| Formula | Space group | Method | ρλ [×10⁻¹⁶ Ω m²] |
|---|---|---|---|
| Mg<sub>14</sub>ScAl | P-6m2, No. 187 | ML-DFT-r2SCAN | 16.6 |
| Li2CuGa4 | P4/mmm | ML-DFT-r2SCAN | 12.3 |
| BaPdGaP | P4/nmm | ML-DFT-r2SCAN | 23.5 |
| VMo3O2S6 | P-6m2 | ML-r2SCAN+rVV10 | 195 |
| Al<sub>3</sub>Ni<sub>2</sub>Sn<sub>3</sub> | Cmcm, No. 63 | ML-DFT-r2SCAN | 18.1 |
| Ba3RhN3 | P63/m | ML-DFT-r2SCAN | 48.9 |
| Sm<sub>4</sub>Cu<sub>2</sub>Si<sub>3</sub>Ge<sub>3</sub> | Pmm2, No. 25 | ML-DFT-r2SCAN | 25.3 |
| Y2Ag | I4/mmm | ML-DFT-r2SCAN | 19.1 |